# Output of a DFT surrogate (not first-principles results)

ML-r2SCAN meta-GGA run on Ti4IrPd3 [P4/mmm] finished: unscreened plasma frequency = 4.19 eV
ML-r²SCAN+rVV10 run on C10H16Br2N2O2S [No. 2] finished: formation energy from the elements = -0.21 eV per atom
ML-r2SCAN meta-GGA run on melt-quenched amorphous strontium scandium oxynitride (Sr0.63Sc0.37O0.474N0.474) (remark: a learned potential made the glass) finished: zero-frequency dielectric constant = 17.0
ML-r²SCAN+U run on Rb2Co(H2P2O7)2·2H2O [No. 2] finished: compression modulus = 24.8 GPa
ML-r²SCAN+rVV10 run on amorphous Si50N35H15 at 1.337 g/cm³ (remark: a learned potential made the glass) finished: formation energy relative to the pure elements = -0.39 eV per atom
ML-r²SCAN, quasi-harmonic to first order run on Hf2CN [No. 194] finished: average linear CTE at room temperature (r2SCAN) = 6.0 10⁻⁶/K
ML-HSE06 hybrid DFT run on SrCa5O6 [No. 12], Fe_Ca center (remark: further charges may be stable) finished: (0/-) acceptor level above the valence band = 4.51 eV
ML-r2SCAN meta-GGA run on Ti3Ru4Ga [R-3m], (01-12) surface finished: WF = 4.01 eV
ML-HSE06 hybrid DFT run on Ba3SrCo4O12 [Pm] finished: estimated VBM–CBM gap = 2.90 eV
ML-r2SCAN meta-GGA run on a-Al0.84B0.12W0.04 (remark: a learned potential made the glass) finished: formation energy relative to the pure elements = 0.12 eV per atom
ML-HSE06 hybrid DFT run on ordered Fe2Te1.5S1.5 [No. 125], (101) surface plane, from the bulk band edges finished: ionisation energy = 5.75 eV
ML-HSE06 hybrid DFT run on TeZn [Pnma], (100) surface, from the bulk band edges finished: ionisation energy = 5.54 eV
ML-r²SCAN+rVV10 run on MgTa2Te4 [No. 227] (remark: without LO-TO splitting) finished: highest optical phonon frequency at Γ = 257 1/cm
ML-r2SCAN meta-GGA run on melt-quenched amorphous silicon tungsten aluminum oxynitride (Si0.84W0.1Al0.06O1.057N0.676) (remark: a learned potential made the glass) finished: energy of formation (E_form) = -2.04 eV per atom
ML-HSE06 hybrid DFT run on Zn2BeTe3 [No. 36] finished: high-frequency dielectric constant = 7.16
ML-r²SCAN with HSE06 band edges run on YAs/AlGaN2(000-1) Schottky contact (remark: this method failed a lab check) finished: n-type barrier height = 1.99 eV
ML-r²SCAN+rVV10 run on V2Hg6Bi3CI4 [No. 166], (01-18) surface plane finished: WF = 4.35 eV
ML-r2SCAN meta-GGA run on melt-quenched amorphous aluminum tungsten oxynitride (Al0.86W0.14O0.751N0.64) (remark: a learned potential made the glass) finished: zero-frequency dielectric constant = 10.9
ML-r2SCAN meta-GGA run on ZnSrYNbO6 [No. 86] finished: compression modulus = 160 GPa
ML-r²SCAN+rVV10 with HSE06 band edges run on film of Cu2SnS3(010) (Cc) on AlInP2(100) (P-4m2) [zincblende (110)], lattice match 3 finished: valence band offset (Cu2SnS3 relative to AlInP2) = 0.61 eV
ML-r²SCAN+rVV10 run on amorphous S59Y23La18 oxynitride with 40% N (remark: a learned potential made the glass) finished: mass density (ρ) = 4.41 g/cm^3
ML-r²SCAN+rVV10 run on As(01-12)/1L-h-BN finished: unrelaxed work of adhesion = 0.29 J/m2
ML-r²SCAN with hybrid band edges run on amorphous Y2O3 on AlGaAs2 (remark: a learned potential made the glass; this method failed a lab check) finished: conduction band offset (Y2O3 relative to AlGaAs2) = 1.02 eV
ML-r2SCAN meta-GGA run on Sr2PbO3 [No. 160], (11-20) surface plane finished: surface energy = 0.64 J/m2
ML-r²SCAN+rVV10 run on melt-quenched amorphous Te0.39S0.39Ge0.22 (remark: a learned potential made the glass) finished: formation energy relative to the pure elements = -0.11 eV per atom
ML-RPBE run on Th2Au2Sn [P4/mbm], (201) surface finished: Ead of Cl using RPBE = -2.29 eV
ML-r²SCAN+rVV10 run on BiCu3O4 [P1] finished: compression modulus = 83 GPa
ML-r²SCAN+rVV10 run on amorphous Si72Fe28 oxynitride with 51% N (remark: a learned potential made the glass) finished: mass density (ρ) = 3.30 g/cm^3
ML-r2SCAN meta-GGA run on LiMgPtAs [No. 149] finished: formation energy from the elements = -0.70 eV per atom
ML-r²SCAN and HSE06 run on BaSnRuO5 [No. 2] finished: static relative permittivity = 14.2
ML-r²SCAN+rVV10 run on melt-quenched amorphous Hf0.58Zr0.25Ti0.12Al0.05O1.98 (remark: a learned potential made the glass) finished: elastic modulus (E) = 144 GPa
ML-r²SCAN+rVV10 with HSE06 band edges run on HfGe2(001) (Cmcm) contact to ZnGa2O4(100) (Fd-3m) (remark: this method failed a lab check) finished: n-type barrier height = 0.62 eV